Surrogate-model predictions

surrogate r2SCAN+rVV10 run on Pnma Co2Si(001) on Pm-3m NiAl(110) finished: work per unit area to separate the interface into two free surfaces = 3.38 J/m^2
surrogate r2SCAN+rVV10 run on P63/mmc Zn(0001) on Pm-3m Pd3Sn(111) finished: work per unit area to separate the interface into two free surfaces = 2.08 J/m^2